Estimates, from a fitted model

For each compound: ML-estimated band gap [eV]; ML-estimated θ_D [K]; ML-estimated bulk modulus [GPa]
Na4Ba2Ge3O10 (C2/c) is 4.6 350 60
Se3Rh2 is 0.53 300 119
Pr0.7La0.3CuS2 is 2.0 300 74
Li5InSe4 (P21/m) is 2.9 270 33.4
YBaGe4N7 is 3.5 500 146
Cu0.81Ag0.19AlTe2 is 2.1 220 52
K2Sb2Se5 is 1.5 150 17.6
CoH8Br2N4 is 2.9 280 20.5
Tl2NaMn0.95Fe0.05Br6 is 2.1 130 19.2
Sb1.92Bi0.08OsO2F14 is 2.6 200 14.4
Cd0.92Mn0.08O is 2.4 330 145
PrCrS2O is 1.2 370 106
GeSe3Sr2 is 2.1 230 41.0
Sc1.88B0.12O3 is 5.9 680 186
K4Hf3S14 is 2.6 230 29.2
CsLuMo2O8 is 3.9 230 33.6
CeCdGeSe4 is 1.8 210 45.0
Cu1.83Bi0.17O is 2.2 200 97
CdRu2I2Br6 is 1.5 130 15.3
Sr2SnO3.92N0.08 is 4.2 450 130
Ba2ScAl0.75Ga0.25Se5 is 2.3 230 43.7
Eu3Ag2Ge1.6Si0.4Se8 is 2.0 190 41.4
BiH5S2O8 is 4.1 300 29.3
Cd0.15Zn0.85Sc2Se4 (Fd-3m) is 1.4 260 71
LaBiTe2O is 0.48 170 47.5
Dy2Ge2S7 is 2.6 270 52
Ag0.09Si0.91O2 is 3.4 510 54
Cd0.97Be0.03Al2Se4 (I-4) is 3.1 240 44.2
Cs2NaDyF6 is 9.7 250 35.7
Zr0.85Hf0.15O2 is 5.2 550 180
BaLa1.9Nd0.1SrS5 is 2.8 260 56
Ag2Ge6K4Se21Y4 is 1.9 190 27.3